Machine-learning estimates for possibly hypothetical materials (not simulated directly):

Formula, Space group, Case, Functional, Remark, Result
AgMnS₂, "R3̄m, No. 166", -, ML-DFT-r2SCAN, -, cohesive energy with spin-orbit coupling 3.6 eV/atom
Sb3MnO6, Cmc21, -, ML-r2SCAN+U, -, electron density of states mass 2.4 m_e
CoFeSb₂, "Pmc2₁, No. 26", -, ML-DFT-r2SCAN, -, cohesive energy 3.5 eV/atom
Mg3MoN4, Pmn21, Si on N's site, ML-r2SCAN with HSE06 band edges, further charges may be stable, transition level below conduction band (0/-1) 1.6 eV